Learned estimates of DFT results for materials that may not exist

Within ML-r2SCAN+rVV10 with HSE06 band edges, a substitutional Co impurity at the Mg site (Co$_\text{Mg}$) in CdMg$_3$Te$_4$ (#115) (remark: further charges may be stable) is found to have a (+/0) level relative to the valence band maximum of 0.09 eV. A H interstitial (H$_\text{i}$) in Cu$_{10}$S$_{13}$Te$_4$ (#8) was studied in ML-r2SCAN with HSE06 band edges (remark: further charges may be stable), where its (+/0) level relative to the valence band maximum equals 0.89 eV. Pb on Bi's site in Bi2ZnO4 (C2/m) was studied in ML-DD-RSH-CAM (remark: further charges may be stable), where its (+/0) level relative to the valence band maximum equals 0.93 eV. The O vacancy (V$_\text{O}$) in MnMoO$_{11}$Sb$_{14}$Te$_{14}$ (#14) was studied in ML-hybrid DFT (HSE06) (remark: further charges may be stable), where its (+/0) level relative to the valence band maximum equals 0.49 eV. A H interstitial (H$_\text{i}$) in ordered inverse spinel O$_4$SnZn$_2$ (#91) was studied in ML-r2SCAN with HSE06 band edges (remark: further charges may be stable), where its (+/0) level relative to the valence band maximum equals 3.25 eV. The O vacancy (V$_\text{O}$) in GaNbO$_6$Sr$_2$ (#14) was studied in ML-DD-RSH-CAM (remark: further charges may be stable), where its (+/0) level relative to the valence band maximum equals 4.33 eV. A substitutional Se impurity at the Mo site (Se$_\text{Mo}$) in As$_2$Mo$_2$S$_{11}$W$_2$ (#9) was studied in ML-hybrid DFT (HSE06) (remark: further charges may be stable), where its (+/0) level relative to the valence band maximum equals 0.30 eV. Within ML-hybrid DFT (HSE06), Ni on Bi's site in BaBi2O4 (C2/m) (remark: further charges may be stable) is found to have a (+/0) level relative to the valence band maximum of 0.53 eV. A native O interstitial (O$_\text{i}$) in GeO$_2$ (#155) was studied in ML-DD-RSH-CAM (remark: further charges may be stable), where its (+/0) level relative to the valence band maximum equals 3.52 eV. Cl on O's site in Ca3SnO (Pm-3m) was studied in ML-hybrid DFT (HSE06) (remark: further charges may be stable), where its (+/0) level relative to the valence band maximum equals 0.27 eV. Within ML-r2SCAN+rVV10 with HSE06 band edges, a substitutional H impurity at the S site (H$_\text{S}$) in BaS$_2$ (#15) (remark: further charges may be stable) is found to have a (+/0) level relative to the valence band maximum of 1.26 eV. Within ML-hybrid DFT (HSE06), a native O interstitial (O$_\text{i}$) in normal spinel Al$_2$NiO$_4$ (remark: further charges may be stable) is found to have a (+/0) level relative to the valence band maximum of 0.56 eV.